compound, space group, functional, result
Ra3NBr3, C2/m, ML-r2SCAN+rVV10, hole mass 6.1 m_e
Ge12H17N3O3, P-1, ML-r2SCAN+rVV10, hole mass 2.81 m_e
Mg10Mn9FeGe10O40, R-3m, ML-r2SCAN+U, hole mass 10.0 m_e
LiAlO2, Pna21, ML-DFT (r2SCAN), hole mass 3.9 m_e
TlInF4, C2/c, ML-DFT (r2SCAN), hole mass 2.55 m_e
MgSb2Se4, Cmc21, ML-r2SCAN+rVV10, hole mass 0.76 m_e
lead uranium chloride PbUCl6, P-31c, ML-r2SCAN+U, hole mass 10.4 m_e
Tl2CdCl3F, Immm, ML-r2SCAN+rVV10, hole mass 1.12 m_e
olivine LiNiAsO4, -, ML-r2SCAN+U, hole mass 4.3 m_e
BiTeI, Pnma, ML-r2SCAN+rVV10, hole mass 1.01 m_e
NaAlIBr3, P-1, ML-r2SCAN+rVV10, hole mass 3.4 m_e
RaHf(AsO4)2, C2/m, ML-DFT (r2SCAN), hole mass 3.8 m_e
C2H6ZnO6, P21/c, ML-r2SCAN+rVV10, hole mass 5.8 m_e
cadmium zinc sulfide CdZnS2, Pna21, "ML-r2SCAN+rVV10, without spin-orbit coupling, averaged at 300 K, over all directions", mean hole mass 1.16 mₑ
Tl2Mo2AsPSe10, P1, ML-r2SCAN+rVV10, hole mass 2.43 m_e
francium lanthanum fluoride FrLaF4, Pnma, ML-DFT (r2SCAN), hole mass 9.8 m_e
Zr2(PO4)2(SeO4), Cc, ML-DFT (r2SCAN), hole mass 5.4 m_e
sodium thallium tin bromide Na2Tl2SnBr6, C2/m, ML-r2SCAN+rVV10, hole mass 1.10 m_e
RuAsP3, Pc, ML-r2SCAN+rVV10, hole mass 0.80 m_e
LuCdCrSe4, Imma, ML-DFT (r2SCAN), hole mass 0.82 m_e
thallium bismuth oxide TlBi25O39, P1, ML-r2SCAN+rVV10, hole mass 6.8 m_e
Zn2In6SiAg2O15, P1, ML-DFT (r2SCAN), hole mass 7.8 m_e
lithium strontium titanium fluoride LiSrTiF6, Cc, ML-r2SCAN+U, hole mass 42 m_e
silver chromium oxide AgCrO4, C2/m, ML-r2SCAN+rVV10, hole mass 3.23 m_e